Calculated results with some random noise added

Calculations on an As–Mg defect pair (As_{Ga}–Mg_{Ga}) in zinc-blende AsGa with approximate HSE yield a (−/0) level's depth below the conduction band minimum of 0.12 eV.

Calculations on a N–Sr defect pair (N_{O}–Sr_{Zr}) in baddeleyite (O2Zr) with approximate HSE (remark: N_O–Sr_Zr(0) has rearranged away from the named sites; the host may rearrange around N_O–Sr_Zr(0)) yield a (0/2+) level's depth below the conduction band minimum of 2.82 eV.

With approximate HSE, we obtain for C on Si's site next to interstitial Cu in α-quartz SiO2 [P3221] (remark: C_Si–Cu_i can rearrange into a lower defect) a (+/2+) level's depth below the conduction band minimum of 5.76 eV.

Calculations on a Ge–Mg defect pair (Ge_{Si}–Mg_{Si}) in 4H-CSi [P63mc, hexagonal] with approximate HSE yield a (2−/−) level's depth below the conduction band minimum of 1.65 eV.

With approximate HSE, we obtain for a Zn–vacancy defect pair (Zn_{In}–Va_{In}) in c-In2O3 (remark: the host may rearrange around Zn_In–v_In(+2); the host may rearrange around Zn_In–v_In(+1)) a (+/2+) level's depth below the conduction band minimum of 1.81 eV.

Calculations on a N–N defect pair (N_{O}–N_{O}) in anatase O2Ti with approximate HSE (remark: a level of N_O–N_O may be missing) yield a (2−/2+) level's depth below the conduction band minimum of 0.56 eV.

Calculations on an oxygen divacancy (Va_{O}–Va_{O}) in wurtzite BeO with approximate HSE yield a (−/0) level's depth below the conduction band minimum of 1.51 eV.

Calculations on a C–F defect pair (C_{Si}–F_{i}) in zinc-blende GeSi (ordered alloy phase) with approximate HSE (remark: C_Si–F_i(+1) can rearrange into a lower defect; C_Si–F_i(-1) can rearrange into a lower defect) yield a (−/+) level's depth below the conduction band minimum of 0.27 eV.